Approximate values from a learned model for known or invented materials.

When Cu2Ge3O8 (C2/m) is calculated with ML-r²SCAN, the electron band mass is 8.1 mₑ.
We ran ML-r²SCAN on Zr3Ga4O12 (C2/m) and found that its electron band mass is 0.68 mₑ.
When C12H11BrO4 (P-1) is calculated with ML-r²SCAN+rVV10, the electron band mass is 6.6 mₑ.
We ran ML-r²SCAN+rVV10 on TlBiP2S7 (P21/c) and found that its electron band mass is 1.41 mₑ.
When GaLu6HO11 (Pmm2) is calculated with ML-r²SCAN, the electron band mass is 0.52 mₑ.
When C2H6ClN5 (P2_12_12_1) is calculated with ML-r²SCAN+rVV10, the electron band mass is 6.0 mₑ.
When Na2NHSO3 (Pccn) is calculated with ML-r²SCAN, the electron band mass is 0.56 mₑ.
When InLaGeSe4 (P2_1) is calculated with ML-r²SCAN+rVV10, the electron band mass is 0.72 mₑ.